This document contains no calculations or measurements, only machine-learned estimates of what each named method would give. Some random noise has been added.

For substitutional C neighboring an interstitial Cr atom in diamond-cubic Ge (Fd$\bar{3}$m), the binding energy of the complex for neutral pair from neutral constituents (positive means attraction) expected from estimated HSE06 is 1.5 eV.
The estimated HSE06 data give the binding energy (positive if they attract) (between neutral defects) for the Br-Pt pair (Br_C–Pt_C) in cubic diamond (carbon) as 2.96 eV.
Turning to the Mo_i defect sitting between the Y₂In film and the Si(111) surface (remark: an idealized interface), the estimated r²SCAN segregation energy per dopant atom amounts to -1.6 eV.
For the Li_i–Zn_i pair in zinc-blende SiGe (ordered alloy), the binding energy of the complex (neutral defects, isolated defects minus complex) expected from estimated HSE06 is 0.5 eV.
The table lists the estimated HSE06 binding energy (positive if they attract) (between neutral defects) for the complex formed by In at the Al position and the Li interstitial in zinc-blende aluminium arsenide (F-43m) as 0.4 eV.
